According to ML-DFT-HSE06, Rb$_2$KGa$_3$F$_{12}$ in R$\bar{3}$m, No. 166 has a refractive index anisotropy (Δn) of 0.011.
At the ML-DFT-HSE06 level, Y$_2$Sc$_4$C$_3$S$_3$ in C2/c, No. 15 shows a refractive index anisotropy (Δn) of 0.281.
At the ML-DFT-HSE06 level, MgSe in Ima2, No. 46 shows a refractive index anisotropy (Δn) of 0.012.
According to ML-DFT-HSE06, RaSr$_3$Cl$_8$ in I4/mmm, No. 139 has a refractive index anisotropy (Δn) of 0.000.
According to ML-r²SCAN and r²SCAN+rVV10, Al$_2$SnTe in I$\bar{4}$2d, No. 122 has a refractive index anisotropy (Δn) of 0.033.
According to ML-DFT-HSE06, Rb2IrF6 in P-3m1 has a refractive index anisotropy (Δn) of 0.036.
According to ML-HSE06, on the structure from r²SCAN, of the electrons alone, at long wavelengths, Sr$_2$GeS$_8$O$_{28}$ in P2$_1$/c, No. 14 has a refractive index anisotropy (Δn) of 0.020.
According to ML-DFT-HSE06, LiCuZrS$_3$ in Cmcm, No. 63 has a refractive index anisotropy (Δn) of 0.642.
At the ML-HSEsol, of the electrons alone, at long wavelengths level, ZnGa$_2$SnAs$_4$ in I$\bar{4}$2m, No. 121 shows a refractive index anisotropy (Δn) of 0.018.
At the ML-DFT-HSE06 level, SrSi4O9 in P321 shows a refractive index anisotropy (Δn) of 0.012.
According to ML-DFT-r2SCAN, RbTiIO$_6$ in P312, No. 149 has a refractive index anisotropy (Δn) of 0.373.
At the ML-DFT-HSE06 level, Ba$_4$Nb$_2$SO$_{12}$ in R3m, No. 160 shows a refractive index anisotropy (Δn) of 0.098.
At the ML-r²SCANh, of the electrons alone, at long wavelengths level, WPrN3 in Pna21 shows a refractive index anisotropy (Δn) of 0.339.
According to ML-r²SCAN, of the electrons alone, at long wavelengths, K$_2$BeSiS$_4$ in Fddd, No. 70 has a refractive index anisotropy (Δn) of 0.171.
At the ML-DFT-r2SCAN level, In4V2O11 in Cm shows a refractive index anisotropy (Δn) of 0.086.
At the ML-DFT-r2SCAN level, ordered RhIn$_{0.5}$Al$_{0.5}$SeS in C2, No. 5 shows a refractive index anisotropy (Δn) of 0.395.
According to ML-r²SCAN, of the electrons alone, at long wavelengths, Sr$_3$Mn$_6$O$_{11}$ in P$\bar{3}$m1, No. 164 has a refractive index anisotropy (Δn) of 0.186.
According to ML-DFT-r2SCAN, BiCuMo$_2$O$_8$ in P1, No. 1 has a refractive index anisotropy (Δn) of 0.465.
At the ML-r²SCAN+U and HSE06 level, Cs3Fe(PO4)2 in C2/c shows a refractive index anisotropy (Δn) of 0.042.
According to ML-DFT-HSE06, Nb$_3$Bi$_2$Te$_5$ in I$\bar{4}$3m, No. 217 has a refractive index anisotropy (Δn) of 0.000.
According to ML-DFT-r2SCAN, Sr2ScAlS5 in Cmc21 has a refractive index anisotropy (Δn) of 0.087.
At the ML-DFT-HSE06 level, CuPtSe$_2$ in Pmna, No. 53 shows a refractive index anisotropy (Δn) of 0.510.
At the ML-DFT-HSE06 level, Cu$_2$MgSnSe$_2$Te$_2$ in Fmm2, No. 42 shows a refractive index anisotropy (Δn) of 0.262.
At the ML-DFT-HSE06 level, C$_{22}$H$_{32}$N$_2$O$_5$ in P1, No. 1 shows a refractive index anisotropy (Δn) of 0.115.
At the ML-r²SCANh, of the electrons alone, at long wavelengths level, MgN3 in P6 shows a refractive index anisotropy (Δn) of 0.603.
According to ML-r²SCAN, of the electrons alone, at long wavelengths, Ca$_2$Si$_{12}$Ge$_5$ in Fm$\bar{3}$m, No. 225 has a refractive index anisotropy (Δn) of 0.015.
According to ML-r²SCAN+U, of the electrons alone, at long wavelengths, TeMoO$_6$ in P$\bar{1}$, No. 2 has a refractive index anisotropy (Δn) of 0.202.
At the ML-DFT-r2SCAN level, GaAl$_2$P$_3$ in P6$_2$, No. 171 shows a refractive index anisotropy (Δn) of 0.014.
According to ML-DFT-r2SCAN, SrSc$_2$(SO$_3$)$_4$ in P$\bar{1}$, No. 2 has a refractive index anisotropy (Δn) of 0.107.
According to ML-DFT-r2SCAN, BaP$_{14}$Os$_3$RuPt$_4$ in R$\bar{3}$, No. 148 has a refractive index anisotropy (Δn) of 0.113.
At the ML-DFT-HSE06 level, Mn$_2$HfTeO$_8$ in Cccm, No. 66 shows a refractive index anisotropy (Δn) of 0.279.
According to ML-DFT-HSE06, Cu$_{11}$Ge$_6$O$_{26}$ in P$\bar{1}$, No. 2 has a refractive index anisotropy (Δn) of 0.691.